Predictions of a model fitted to DFT for possibly hypothetical materials:

Calculations on Cd3Hg2SeTe4 [I-4m2] with ML-GW (G₀W₀@r2SCAN) yield a predicted band gap of 0.69 eV.